Surrogate-model predictions for real and hypothetical materials.

We ran ML-DFT-r2SCAN on cryolite-type ScNa3F6 and found that its reflectance below the gap is 0.0304.
We ran ML-DFT-r2SCAN on Ac7GdFe4N12 (actinium gadolinium iron nitride) in I4/mmm, tetragonal and found that its reflectance below the gap is 0.280.
When GaSrKSi4O11 in P-1, triclinic is calculated with ML-r²SCAN and HSE06, the reflectance below the gap is 0.0495.
When Cd3BO3P in P63/mmc, hexagonal is calculated with ML-DFT-HSE06, the reflectance below the gap is 0.159.
When La6As4O19 in Pnnm, orthorhombic is calculated with ML-DFT-r2SCAN, the reflectance below the gap is 0.100.
When RbNiF3 in Cmcm is calculated with ML-DFT-HSE06, the reflectance below the gap is 0.0411.
We ran ML-DFT-HSE06 on CrGdSeO6 in P-31c, trigonal and found that its reflectance below the gap is 0.113.
When Bi2Al8O15 (bismuth aluminum oxide) in C2/c, monoclinic is calculated with ML-DFT-HSE06, the reflectance below the gap is 0.096.